## Mo3Y on amorphous SiO2
ML-r2SCAN results
remark: a learned potential made the glass; this method failed a lab check
effective work function (EWF): 3.37 eV

## crystalline TiAlN$_2$/a-SiO$_2$ interface
ML-r2SCAN results
remark: a learned potential made the glass; this method failed a lab check
effective work function (EWF): 3.19 eV

## crystalline CrW/a-Al$_2$O$_3$ interface
ML-r2SCAN results
remark: a learned potential made the glass; this method failed a lab check
effective work function (EWF): 4.27 eV

## CoPt on amorphous ZrO2
ML-r2SCAN results
remark: a learned potential made the glass; this method failed a lab check
effective work function (EWF): 4.82 eV

## crystalline Al3MoN4 on amorphous Al2O3
ML-r2SCAN results
remark: a learned potential made the glass; this method failed a lab check
effective work function (EWF): 3.34 eV

## PtV/a-HfSiO$_4$ interface
ML-r2SCAN results
remark: a learned potential made the glass; this method failed a lab check
effective work function (EWF): 4.59 eV

## Pt$_3$Cu/a-Al$_2$O$_3$ interface, with 2 O/nm² at the interface
ML-r2SCAN results
remark: a learned potential made the glass; this method failed a lab check
effective work function (EWF): 5.66 eV

## crystalline Ti$_3$MoN$_4$/a-SiO$_2$ interface
ML-r2SCAN results
remark: a learned potential made the glass; this method failed a lab check
effective work function (EWF): 3.57 eV

## crystalline PbZr on amorphous HfO2 with 4.5 O/nm² between them
ML-r2SCAN results
remark: a learned potential made the glass; this method failed a lab check
effective work function (EWF): 3.85 eV

## crystalline AlMo/a-HfO$_2$ interface, with 7 O/nm² at the interface
ML-r2SCAN results
remark: a learned potential made the glass; this method failed a lab check
effective work function (EWF): 3.88 eV

## crystalline Ta$_3$HfN$_4$/a-Al$_2$O$_3$ interface
ML-r2SCAN results
remark: a learned potential made the glass; this method failed a lab check
effective work function (EWF): 4.72 eV

## crystalline Nb$_3$HfC$_4$/a-Al$_2$O$_3$ interface, with 4.5 O/nm² at the interface
ML-r2SCAN results
remark: a learned potential made the glass; this method failed a lab check
effective work function (EWF): 4.06 eV